ML-r²SCAN gives IrCaSb in Pnma, No. 62 an energy of formation of -0.77 eV/atom. ML-r2SCAN+U gives Cu3Ag2F10 in P1, No. 1 an energy of formation of -1.60 eV/atom. ML-HSE predicts that CoSc2BO6 in R3 has an energy of formation of -2.78 eV/atom. ML-r²SCAN predicts that MnH4P2O4 in R-3, No. 148 has an energy of formation of -1.30 eV/atom.